These calculated values have been blurred a little, so none is exact.

Next is an interstitial sodium impurity at the film-substrate interface of Si₀.₅Ge₀.₅ on Si(111) (2D concentration of 1.95×10¹⁴ atoms per cm²) (remark: the alloy is an ordered stand-in), where approximate HSE puts the interface segregation energy E_seg with respect to bulk Si at about -0.24 eV.
In the approximate r²SCAN description of bismuth substituted for arsenic or phosphorus at the interface between In₀.₅Ga₀.₅As and the InP(001) substrate (2D concentration of 1.43×10¹⁴ atoms per cm²), the bulk-to-interface segregation energy ΔE_seg (In₀.₅Ga₀.₅As bulk reference) is 0.1 eV.
Entry for an interfacial As_Ge or As_Si defect in the Si₀.₇₅Ge₀.₂₅/Si(001) heterostructure (2D concentration of 1.69×10¹⁴ atoms per cm²) (remark: the alloy is an ordered stand-in): approximate HSE bulk-to-interface segregation energy ΔE_seg (Si₀.₇₅Ge₀.₂₅ bulk reference) = about 0.0 eV.
If approximate r²SCAN is used for tin substituted for aluminum or gallium at the interface between AlN and the GaN(0001) substrate (2D concentration of 2.85×10¹⁴ atoms per cm²), the resulting bulk-to-interface segregation energy ΔE_seg (AlN bulk reference) is about -0.21 eV.
